Estimates from a network trained on simulations for real and hypothetical materials

| Crystal | Space group | Functional | ε2 at 2 eV excluding the intraband (Drude) term |
|---|---|---|---|
| USn5 | I4/mmm | ML-r2SCAN | 29.1 |
| Eu3Al7Sn3Te3O27 | I-4m2 | ML-r2SCAN | 0.402 |
| Y3Cd2Al3 | C2/m | ML-r2SCAN | 18.9 |
| MnAl₃InGa₂Pd₂ | No. 139 | ML-r2SCAN | 24.6 |
| V₂Ru₃Ir | No. 10 | ML-r2SCAN | 50.3 |
| Zr₆Ru₅Ir | No. 71 | ML-r2SCAN | 19.7 |
| HfZn5 | Cmmm | ML-r2SCAN | 20.6 |
| Ca₂MnPt | No. 11 | ML-r2SCAN | 12.6 |
| Ta₄Hg₃N₄ | No. 2 | ML-r2SCAN | 18.2 |
| SrZn | R-3m | ML-r2SCAN+rVV10 | 5.73 |
| Hf₃MnAg₂ | No. 123 | ML-r2SCAN | 18.2 |
| Ta₁₅InAl₄ | No. 123 | ML-r2SCAN | 26.2 |
| Ti3Ni4Ga4 | Immm | ML-r2SCAN | 22.2 |
| PtAu₂Zr₄ | No. 2 | ML-r2SCAN | 20.8 |
| YIrSi₃ | No. 107 | ML-r2SCAN | 24.7 |
| EuRu₂SiC | No. 63 | ML-r2SCAN | 17.2 |
| Cd12Ge | Im-3 | ML-r2SCAN | 24.0 |
| K₃ZnAs₂Pd₆ | No. 166 | ML-r2SCAN | 12.3 |
| Mg₂Pd₅Au | No. 139 | ML-r2SCAN | 17.9 |
| LaCuPtAl | No. 36 | ML-r2SCAN | 15.6 |
| HfUV₂Ge₂ | No. 99 | ML-r2SCAN | 23.4 |
| Sr₃In₁₀AgW₂ | No. 129 | ML-r2SCAN | 22.3 |
| W₄ZnAlC₂ | No. 44 | ML-r2SCAN | 18.9 |
| Ti2Ga2Cu | P4/m | ML-r2SCAN | 19.3 |